Ba8VCdSc2Ru2Mo2O24 in No. 25 | ML-r2SCAN+U+rVV10 | predicted energy gap: 0.3 eV
β-In0.25Al0.75GaO3/β-Ga1.5Al0.5O3, pseudomorphic on β-In0.25Ga1.75O3(−201) | an ML model of a dielectric-dependent hybrid + spin-orbit coupling (remark: this method failed a lab check) | conduction band step from β-Al0.75In0.25GaO3 to β-Al0.5Ga1.5O3: -0.2 eV
Sr3Ir3S11 in No. 201 | ML-DFT-r2SCAN | predicted energy gap: 0.0 eV
Pm-3m BaZrO3 (100)/R-3m SrCN2 (01-12) interface | ML-r2SCAN+rVV10 with HSE06 band edges | valence band step from SrCN2 to BaZrO3: -0.9 eV